Estimates for ideal, clean interfaces

Compound & Functional & Remark & Work of separation (WoS) [J/m²] \\
\hline
Pm$\bar{3}$m TbZn(110)/C2/m TaAs$_{2}$(20$\bar{1}$) interface & estimated r²SCAN+rVV10 & - & 2.61 \\
Pm$\bar{3}$m RuAl(100)/I4/mmm Cs$_{2}$HgO$_{2}$(110) interface & estimated r²SCAN+rVV10 & this method failed a lab check: work of separation & 1.59 \\